Surrogate-model predictions

| formula | theory | remark | work of separation [J/m²] |
|---|---|---|---|
| tetragonal Mo5Si3(101)/rhombohedral Sb(01-15) stack | surrogate r²SCAN+rVV10 | - | 2.33 |
| body-centered cubic Mo(100)/hexagonal LaGa2(10-11) stack | surrogate r²SCAN+rVV10 | - | 3.1 |
| rhombohedral Bi2Te2S(0001)/orthorhombic RuGa2(001) stack | surrogate r²SCAN+rVV10 | - | 0.84 |
| Fm-3m LiBr(100) on Pnma CaZrO3(100) | surrogate r²SCAN+rVV10 | - | 0.63 |
| tetragonal Hf2Si(211)/3C-Ag(110) stack | surrogate r²SCAN+rVV10 | - | 2.49 |
| Al3Sc(111)/Al-terminated AlB2(0001) (aluminium diboride structure) interface | surrogate r²SCAN+rVV10 | this method has passed no lab check, and failed one on pairs that react | 2.24 |
| Os(0001)/Sn-terminated CaSnO3(010) (orthorhombic perovskite structure) interface | surrogate r²SCAN+rVV10 | this method failed a lab check: a work of adhesion's change between two substrates | 2.17 |
| hexagonal Tm(10-10)/M-GdNbO4(110) stack | surrogate r²SCAN+rVV10 | this method failed a lab check: work of separation | 2.07 |